YGeO2N (I-42m) | ML-r2SCAN | average electron effective mass: 0.40 m_e
Nb3W on amorphous HfSiO4 | ML-r2SCAN (remark: a learned potential made the glass; this method failed a lab check) | eWF: 4.09 eV
Cs2CeNdTe8 (P4/nbm) | ML-r²SCAN+rVV10 (remark: 4f levels left out) | predicted bandgap: 0.41 eV
BaTiN2 (P21/c) | ML-r2SCAN | predicted bandgap: 1.88 eV
(001) C3S surface (I4/mcm) | ML-RPBE | E_ads of OH (RPBE): -0.02 eV
amorphous Al0.9Sc0.1O0.91N0.39 in contact with InAs | ML-r²SCAN with hybrid band edges (remark: a learned potential made the glass; this method failed a lab check) | electron barrier height: 3.15 eV
Ta impurity in W at T = 550 K | ML-r2SCAN | GB segregation free energy: -0.22 eV
Ag(111)/AlN(10-10), lattice match 2 | ML-r²SCAN+rVV10 with HSE06 band edges (remark: this method failed a lab check) | barrier height Φ_Bn: 3.13 eV
amorphous Zn0.84Bi0.09Hf0.07O1.115 | ML-r²SCAN+rVV10 (remark: a learned potential made the glass) | modulus of elasticity: 85 GPa
Fe4GeSi (P3m1) | ML-r2SCAN | bulk modulus B_0: 157 GPa
amorphous Si0.44Al0.27Sr0.23Ti0.06OxNy (N/(N+O) = 0.39) | ML-HSE06 (remark: a learned potential made the glass) | predicted electronic band gap taking tail states into account: 3.62 eV
Tl2Cr3Se6 (C2/m), neutral selenium monovacancy, Se-rich | ML-r2SCAN | defect formation enthalpy ΔH_f: 1.60 eV